formula	space group	method	result
triclinic HfTaNi2Pt4	P-1	ML-DFT (r2SCAN)	plasma frequency 3.4 eV
monoclinic Sr4Y3Pt2	C2/m	ML-DFT (r2SCAN)	plasma frequency 2.0 eV
Sc2Hf3Ga	P-3m1	ML-r²SCAN, from the Fermi surface	mean plasma frequency 2.6 eV
Bi2PdTa4S12	P42/mmc	ML-r²SCAN+rVV10	plasma frequency 1.4 eV
Y3Ag4Al4	Immm	ML-DFT (r2SCAN)	plasma frequency 4.0 eV
cubic CaBiPt4	F-43m	ML-DFT (r2SCAN)	plasma frequency 3.9 eV
tetragonal WPt9Ga2	P4/mmm	ML-DFT (r2SCAN)	plasma frequency 2.5 eV
tetragonal Ta5Cr4Zn	P4/mmm	ML-DFT (r2SCAN)	plasma frequency 4.1 eV
rhombohedral Y8GeSe4S3	R-3m	ML-DFT (r2SCAN)	plasma frequency 3.8 eV
monoclinic Rh4Pt3Zn	C2/m	ML-DFT (r2SCAN)	plasma frequency 4.2 eV
trigonal FeRh3Ga2	P-3m1	ML-DFT (r2SCAN)	plasma frequency 3.6 eV
Y2ZnAl3	R-3m	ML-DFT (r2SCAN)	plasma frequency 4.3 eV